Estimates, from a fitted model

Columns: ML-estimated melting point [K]; ML-estimated compression modulus [GPa]; ML-estimated energy of formation [eV per atom]
Cr₁₀H₂Br₁₅ 812, 21.0, -0.8
BiCa₃F₉ 1308, 73, -3.6
Nb3.8Ge0.2 2343, 184, -0.08
SrRu3Br11 648, 18.0, -0.8
KSc 834, 11.9, 0.11
Ba2CaSbN 1443, 38.9, -1.1
B₁₈H₁₀S₂ 746, 24.4, -0.18
ordered Nb₂.₅Ta₀.₅W₂Pd 2213, 235, -0.15
K₀.₄₂Na₀.₅₈Cl 955, 21.8, -2.2
La₄Rb₉K₂Br₁₈Cl₅ 930, 14.5, -2.2
KMn2Br5 820, 15.5, -1.4
MnH₂ (manganese dihydride) 1032, 73, -0.12
TlCl₃ (thallium(III) chloride) 437, 12.9, -0.8
Na3CeBr6 830, 18.2, -2.0
Ag₂Al₁₂Lu 1011, 88, -0.16
PTl 807, 55, 0.00